Approximate values: calculated results with some random noise added.

The table lists the approximate r²SCAN+rVV10 with HSE06 band edges CBO (CaSb₂O₆ − TlErS₂) for the P3̄1m CaSb₂O₆ (101̄1)/R3̄m TlErS₂ (0001) heterojunction (remark: 4f levels left out) as about -1.9 eV.
Applied to the F4̄3m InAs (110)/F4̄3m ZnS (110) heterojunction, approximate r²SCAN+rVV10 with HSE06 band edges gives the CBO (InAs − ZnS) as about -1.46 eV.
Within the approximate r²SCAN+rVV10 with HSE06 band edges approximation, the CBO (SrO₂ − ZrO₂) for I4/mmm SrO2(001) on P42/nmc ZrO2(001) takes the value -0.92 eV.
The CBO (CaCrO₄ − SrHBr) obtained with approximate r²SCAN+rVV10 with HSE06 band edges for the I4₁/amd CaCrO₄ (110)/P4/nmm SrHBr (001) heterojunction is about -2.93 eV.
Property: CBO (ZrS₃ − BaTe); system: the P2₁/m ZrS₃ (001)/Fm3̄m BaTe (100) heterojunction; approximate r²SCAN+rVV10 with HSE06 band edges value: about -1.29 eV.
